ML-DFT-r2SCAN gives Cr2 O2 Sb1 (space group I4/mmm, #139) a longitudinal sound speed of 5.11 km/s.
ML-DFT-r2SCAN gives In2 Ir1 Zr6 (space group P6̄2m, #189) a longitudinal sound speed of 4.63 km/s.
ML-DFT-r2SCAN predicts that Ga6 Mg6 Rh1 Si4 V1 (space group P6̄2m, #189) has a longitudinal sound speed of 5.55 km/s.
ML-r2SCAN+U gives Mn1 O4 Ti1 (space group P4̄3m, #215) a longitudinal sound speed of 8.58 km/s.
ML-DFT-r2SCAN predicts that Co1 Cu1 Zr4 (space group P4/mcc, #124) has a longitudinal sound speed of 4.39 km/s.
ML-DFT-r2SCAN predicts that As3 Au1 Ca2 Pd4 (space group P6̄c2, #188) has a longitudinal sound speed of 3.95 km/s.
ML-DFT-r2SCAN gives Al11 Ho2 Pd2 Ta3 (space group Cm, #8) a longitudinal sound speed of 5.65 km/s.
ML-r2SCAN+rVV10 predicts that BiSiSe3 (space group R-3) has a longitudinal sound speed of 2.90 km/s.